Formula	Symmetry	System	Theory	Impurity solution energy relative to its pure element [eV]
W	Im-3m	dilute Ru solute	ML-r²SCAN	0.9